# Estimates from a network trained on simulations for real and hypothetical materials (not simulated directly)

We ran ML-r2SCAN+D4 on Nb3As4 (P63/m) and found that its estimated bandgap is 0.00 eV.
We ran ML-r2SCAN on Na10Ti2As9P2 (P312) and found that its G-modulus is 15.6 GPa.
We ran ML-r2SCAN on lithium terbium tetraphosphate (LiTbP4O12) (C2/c) and found that its electronic contribution to the dielectric constant is 2.63.
We ran ML-r2SCAN+rVV10 with HSE06 band edges on a Sc(0001) contact to single-layer InSe (remark: this method failed a lab check) and found that its φBn is 0.91 eV.
We ran ML-r2SCAN+rVV10 on the (0001) surface plane of tin tungsten sulfide (Sn3W4S11) (P-3) and found that its IP is 4.78 eV.
We ran ML-r2SCAN on nickel aluminum silicide (Ni4AlSi3) (Pm) and found that its G-modulus is 84 GPa.
When a-Al2O3 with an Al3Nb metal gate is calculated with ML-r2SCAN (remark: a learned potential made the glass), the rigid work of separation is 1.51 J/m^2.
When CaCrO4(110) [I41/amd] with a Hf5Al3N(0001) [P63/mcm] overlayer is calculated with ML-r2SCAN+rVV10 with HSE06 band edges (remark: this method failed a lab check), the φBn is 0.20 eV.
We ran ML-r2SCAN on amorphous Sc63N37 (2.342 g/cc) (remark: a learned potential made the glass) and found that its total dielectric constant (electronic + ionic) is 16.3.
When amorphous Al0.66Y0.25B0.09O0.6N0.6 is calculated with ML-r2SCAN+rVV10 (remark: a learned potential made the glass), the formation energy relative to the pure elements is -2.34 eV/atom.
When NiIr2N2S2 (2L) is calculated with ML-r2SCAN+rVV10 (remark: this method failed a lab check), the interfacial work of separation is 0.455 J/m^2.
When Zr8Ti intermetallic (I4/mmm) is calculated with ML-r2SCAN, the ωp is 4.39 eV.
We ran ML-r2SCAN on a-ZrO2 with an Ag3Y metal gate (remark: a learned potential made the glass) and found that its rigid work of separation is 2.41 J/m^2.
We ran ML-r2SCAN+rVV10 on CdAlAsSe (R3m) and found that its εs is 10.2.
We ran ML-r2SCAN on the (101) surface plane of strontium ytterbium fluoride (Sr4YbF10) (I4/mmm) and found that its WF is 2.54 eV.
We ran ML-r2SCAN on Nb2Zn2C (R-3m) and found that its estimated bandgap is 0.00 eV.